Learned estimates of DFT results for real and hypothetical materials (not first-principles results):

With ML-DFT-r2SCAN, we obtain for Mg₃Pd₄Sr₂V [No. 115] an elastic constant (C66) of 24.8 GPa.
With ML-DFT-r2SCAN, we obtain for Al₂Ca₃LiNi₂Sm₂ [No. 143] an interband ε2 (3 eV) of 8.0.
With ML-DFT-r2SCAN, we obtain for BaRbSe₃Y [No. 12] (temperature: 300 K) a four phonon percent of heat carrying phonons scattering of 8.6.
With ML-DFT-HSE06, we obtain for AsC₇N₂O₂Rb₄ [No. 4] a predicted least direct gap of 2.23 eV.